Fe2OSe2 (P-3m1)
functional: ML-r²SCAN
electron effective mass: 2.41 m₀

potassium rubidium bismuth fluoride KRb2Bi3F12 (C2)
functional: ML-r²SCAN
electron effective mass: 2.34 m₀

K3CNO3F6 (P63/mmc)
functional: ML-r²SCAN
electron effective mass: 9.7 m₀

silver manganese indium telluride AgMnInTe3 (Cm)
functional: ML-r²SCAN
electron effective mass: 0.173 m₀

thallium titanium oxide Tl2Ti2O5 (Amm2)
functional: ML-r2SCAN+rVV10
electron effective mass: 1.02 m₀

WNa3O3F3 (R3)
functional: ML-r²SCAN
electron effective mass: 4.3 m₀

C8H9NiN5O3S (P-1)
functional: ML-r2SCAN+rVV10
electron effective mass: 7.9 m₀

Mn4Be3Si3O12Te (P-43n)
functional: ML-r2SCAN+U
electron effective mass: 0.47 m₀

Zr2O9Sb2 (C2/m)
functional: ML-r²SCAN
electron effective mass: 0.61 m₀

Cr14Cd11TeS31 (Fd-3m)
functional: ML-r²SCAN
electron effective mass: 0.57 m₀

CaAl2Pd3F20 (P-3m1)
functional: ML-r²SCAN
electron effective mass: 6.7 m₀

potassium lithium uranium sulfide K3LiU3S8 (R-3m)
functional: ML-r²SCAN
electron effective mass: 5.1 m₀

C6H14F2Mo2O2Zn (P-1)
functional: ML-r2SCAN+rVV10
electron effective mass: 13.5 m₀

Fe2CaBa3As2O12 (P21/c)
functional: ML-r2SCAN+U
electron effective mass: 11.3 m₀

cesium rhenium oxide Cs4Re2O9 (P21)
functional: ML-r²SCAN
electron effective mass: 9.0 m₀

SrP6N12H4 (Fmm2)
functional: ML-r²SCAN
electron effective mass: 0.80 m₀